Machine-learning estimates, not calculations

Task: estimate the ML-estimated HSE06 result for the Ti_Si-Be_i pair in 3C-SiC (F-43m).
Answer: binding energy for Ti_Si(0) + Be_i(+2) → Ti_Si–Be_i(+2) 0.65 eV